Approximate values from a learned model for real and hypothetical materials.

[ML-r2SCAN with HSE06 band edges] ScAsO4 (I41/amd), N on O's site (remark: further charges may be stable): trap level Et − Ev (−/0) = 2.65 eV
[ML-DD-RSH-CAM] Ag2CdSiTe4 (I-42m), In on Cd's site (remark: further charges may be stable): trap level Et − Ev (−/0) = 1.28 eV
[ML-DFT-HSE06] BeZnSi2As4 (No. 82), Ni_{As} center (remark: further charges may be stable): trap level Et − Ev (−/0) = 0.54 eV
[ML-DFT-HSE06] NaNiZnSnTe4 (I-4), Na vacancy (remark: further charges may be stable): trap level Et − Ev (−/0) = 0.09 eV
[ML-r2SCAN with HSE06 band edges] Li5SbO5 (No. 15), C_{O} center (remark: further charges may be stable): trap level Et − Ev (−/0) = 3.17 eV
[ML-DFT-HSE06] MgBe2Al4Ga2Ge3N12 (I-42m), Zn on Al's site (remark: further charges may be stable): trap level Et − Ev (−/0) = 0.69 eV
[ML-DFT-HSE06] Ba3Zr2O7 (No. 139), N_{O} center (remark: further charges may be stable): trap level Et − Ev (−/0) = 1.92 eV
[ML-DD-RSH-CAM] MgGa2S4 (No. 166), Mg_{Ga} center (remark: further charges may be stable): trap level Et − Ev (−/0) = 0.78 eV